Machine-learning estimates (not simulated directly).

Within ML-r2SCAN+rVV10 with HSE06 band edges, Ca2Sn(100) grown on AlTaO4(010) is found to have a valence band step from AlTaO4 to Ca2Sn of 4.70 eV.
monoclinic PbGdF5 (C2/c) was studied in ML-r²SCAN, where its average electron effective mass equals 2.14 m_0.